Machine-learning estimates for known or invented materials:

When CsCl(IO3)4 (C2) is calculated with ML-DFT-r2SCAN, the electronic polarizability is 35.4 Å³ per formula unit.
We ran ML-DFT-r2SCAN on La(CO3)F (P-62m) and found that its electronic polarizability is 7.3 Å³ per formula unit.
We ran ML-DFT-r2SCAN on FrZnF3 (P63/mmc) and found that its electronic polarizability is 6.8 Å³ per formula unit.
When K2HfGeO5 (P4/nmm) is calculated with ML-DFT-HSE06, the electronic polarizability is 12.7 Å³ per formula unit.
When Li2PdAs2O7 (Imma) is calculated with ML-DFT-r2SCAN, the electronic polarizability is 15.1 Å³ per formula unit.
When SrMnF4 (I41/a) is calculated with ML-DFT-HSE06, the electronic polarizability is 5.87 Å³ per formula unit.
When CoFe2O(BO3)2 (R32) is calculated with ML-r2SCAN+U and HSE06, the electronic polarizability is 16.1 Å³ per formula unit.
When NaAl3Se3O6F12 (I-4m2) is calculated with ML-DFT-HSE06, the electronic polarizability is 23.7 Å³ per formula unit.
When Al3CrO6 (P21/m) is calculated with ML-r2SCAN+U and HSE06, the electronic polarizability is 10.7 Å³ per formula unit.
When Sr2Ru3O8 (P63mc) is calculated with ML-DFT-HSE06, the electronic polarizability is 26.6 Å³ per formula unit.
We ran ML-DFT-HSE06 on La2Dy2AlCo3O12 (Cm) and found that its electronic polarizability is 32.4 Å³ per formula unit.
We ran ML-DFT-r2SCAN on BaSnH2O4 (P21/c) and found that its electronic polarizability is 10.4 Å³ per formula unit.